amorphous Mg87Zn13 oxide / ML-DFT (r2SCAN) (remark: a learned potential made the glass) / static dielectric constant: 10
amorphous B81Mo19 (ρ = 2.569 g/cm³) / ML-DFT (r2SCAN) (remark: a learned potential made the glass) / static dielectric constant: 18
amorphous 35.1Nb2O5–45.9BaO–12.2ZrO2–6.8SiO2 (mol%) / ML-DFT (r2SCAN) (remark: a learned potential made the glass) / static dielectric constant: 16
amorphous Si43Al31Ge26 oxide / ML-DFT (r2SCAN) (remark: a learned potential made the glass) / static dielectric constant: 5.3